Surrogate-model predictions for possibly hypothetical materials (not calculations):

an ML model of a learned potential predicts that melt-quenched amorphous Si₀.₇Ti₀.₁₈Mg₀.₁₂O₁.₈₈ has a density of 2.45 g/cm³.
ML-r²SCAN+U predicts that Cu2Be7O9 (space group I4/mmm) has a G-modulus of 114 GPa.